Ni2Si(100) (Pnma) contact to ZnS(110) (F-43m) by ML-r2SCAN+rVV10 with HSE06 band edges (remark: this method failed a lab check) → Ec − EF at the interface 1.57 eV